Crystal, Functional, Remark, Work of separation [J/m²]
TiAl(101)/TaSi₂(0001), ML-r2SCAN+rVV10, this method failed a lab check, 4.12
Ag(111)/4H-structured SiC(112̄0), ML-r2SCAN+rVV10, this method failed a lab check, 1.86